Predictions of a model fitted to DFT for real and hypothetical materials (not calculations):

When Cr4Ru8Al3Ge in R-3m, #166 is calculated with ML-DFT (r2SCAN), the heat of formation is -0.36 eV per atom.
We ran ML-DFT (r2SCAN) on an isolated Sc solute atom in bcc molybdenum and found that its enthalpy of solution from the pure element is -0.13 eV.
We ran ML-DFT (r2SCAN) on CsSbO2 in C2/c (at 300 K) and found that its lattice thermal conductivity without isotope scattering is 1.51 W/(m·K).
We ran ML-DFT (r2SCAN) on Rb2Pb2Se3 in C2/c, #15 and found that its heat of formation is -0.94 eV per atom.
When Rb2S3 (rubidium trisulfide) in Cmc2_1, #36 is calculated with ML-hybrid DFT (HSE06), the ε_∞ is 3.49.
We ran ML-hybrid DFT (HSE06) on a Se interstitial in CaSeO3 (calcium selenite) in P2_1, #4 (remark: further charges may be stable) and found that its trap level E_t − E_v (+1/0) is 2.32 eV.
We ran ML-r2SCAN+rVV10 on amorphous 59.2SnO2·23.2Ta2O5·17.6Ga2O3 (remark: a learned potential made the glass) and found that its mass density is 6.79 g/cm3.
When Y6AgO12 in R-3, #148 is calculated with ML-DFT (r2SCAN), the electronic dielectric permittivity ε_el (r2SCAN meta-GGA) is 6.35.
We ran ML-DFT (r2SCAN) on Ca3IrC4 in C2/m, #12 and found that its plasma energy is 2.40 eV.
We ran an ML model of the study of adsorption in HSE06 (starting from r2SCAN's structures) on a SrRh2Pb2(1 0 0) slab in P4/nmm, #129 and found that its HSE06-calculated hydrogen adsorption energy ΔE_H is -0.58 eV.
When Sc6Ti6Zn2Ag5 in Pm-3m, #221 is calculated with ML-DFT (r2SCAN), the modulus of rigidity is 42.8 GPa.
When K2C3O3N3H (dipotassium cyanurate) in Cmcm, #63 is calculated with ML-DFT (r2SCAN), the hole effective mass m_p* is 9.2 m_0.
We ran ML-hybrid DFT (HSE06) on LiMg3Ag6Te3Br7 in I-43m and found that its predicted electronic band gap is 2.52 eV.
When BaFe2O(PO4)2 in C2 is calculated with ML-r2SCAN+U, the heat of formation is -2.44 eV per atom.
We ran ML-DFT (r2SCAN) on Sr3Cu2Cd2P4 in I-43m, #217 and found that its electron effective mass is 0.44 m_0.
When the ML phosphorene/As (01-12) interface is calculated with ML-r2SCAN+rVV10 with HSE06 band edges (remark: this method failed a lab check), the E_c − E_F at the interface is 0.61 eV.